# Neural-network predictions

With ML-DFT (r2SCAN), we obtain for RbRa4F10 [Imm2] a predicted band-gap energy of 0.04 eV. Calculations on Mg3Ag2Zn2P4 [P-3m1] with ML-DFT (r2SCAN) yield a K_0 of 77 GPa.